Sc3CSe (P21/m); ML-r2SCAN; resistivity at 300 K 75 μΩ cm
Cd0.25Mg0.75S/MgS on GaAs(001); ML-HSE06 with spin–orbit coupling (remark: this method failed a lab check); electron barrier from the first layer into the second 0.51 eV
a-Zr20.2Hf15.3O51.6N12.9; ML-r2SCAN with HSE06's shift (remark: a learned potential made the glass; this method failed a lab check); predicted Tauc gap 3.71 eV
La4Y2O9 (P21/c); ML-r2SCAN; bulk modulus 122 GPa
FrSnSb (P63mc), T = 300 K; ML-r2SCAN; isotopically pure lattice thermal conductivity 1.47 W/(m K)
MnIn12 (Im-3); ML-r2SCAN+rVV10; bulk modulus 47.4 GPa
HfIrSi (Pnma), Ir and Si on each other's sites, charge: 0; ML-r2SCAN; energy to exchange two nearby atoms 2.52 eV
Al4GeO8 (F-43m); ML-r2SCAN; hole mass 3.5 m_e
two-layer SbAsO3 slab; ML-r2SCAN+rVV10 (remark: this method failed a lab check); work of separation 0.358 J/m²
C14H10Cl2N2O (P-1); ML-r2SCAN+rVV10; shear modulus 5.5 GPa
(010) Ba6Y2In4O15 surface (P2/c); an ML model of the study of adsorption in HSE06 (starting from r2SCAN's structures); adsorption energy of H2O by HSE06 -1.02 eV
a-Se-Na-Hf (24 at.% Na and 15 at.% Hf, balance Se); ML-r2SCAN with HSE06's shift (remark: a learned potential made the glass; this method failed a lab check); predicted Tauc gap 2.12 eV